Compound	Symmetry	System	Theory	Lattice thermal conductivity [W/(m K)]
LaCrTeO6	P-31c, trigonal	evaluated at temperature T = 300 K	ML-r2SCAN+U	8
MgIn2Te2Se2	P1, triclinic	evaluated at temperature T = 300 K	ML-r2SCAN+rVV10	4
SrTh4(AsO4)6	P1, triclinic	evaluated at temperature T = 300 K	ML-DFT (r2SCAN)	1.1
CdAl2Te4	I-4	at 300 K	ML-r2SCAN+rVV10	4